## La2AgGaS5 in Cmc2_1, #36
ML-r2SCAN results
hole effective mass: 1.27 m_e

## ScCr2SbO8 in Cm, #8
ML-r²SCAN+U results
hole effective mass: 3.4 m_e

## TlCd2(OH)7 in C2/c, #15
ML-r2SCAN results
hole effective mass: 4.0 m_e

## Si10H7ClN4O7 in P-1, #2
ML-r²SCAN+rVV10 results
hole effective mass: 4.5 m_e

## KHgF4 in I4/mcm
ML-r2SCAN results
hole effective mass: 19.2 m_e

## Mg2Mn10VO19F4 in P-4m2, #115
ML-r²SCAN+U results
hole effective mass: 4.1 m_e

## Pb3Bi2S6 in R-3m, #166
ML-r²SCAN+rVV10 results
hole effective mass: 0.49 m_e

## FeCrO2(OH)2 in R3m, #160
ML-r2SCAN results
hole effective mass: 6.0 m_e

## Mg3Zn2GeO7 in P6_3/mmc, #194
ML-r2SCAN results
hole effective mass: 3.16 m_e

## YNbNi2Sn2 in Pmn21
ML-r2SCAN results
hole effective mass: 1.13 m_e

## Zn3MnSe4 in P3m1, #156
ML-r2SCAN results
hole effective mass: 1.26 m_e

## Pm2SiO4Se in Pbcm, #57
ML-r²SCAN+U results
hole effective mass: 1.01 m_e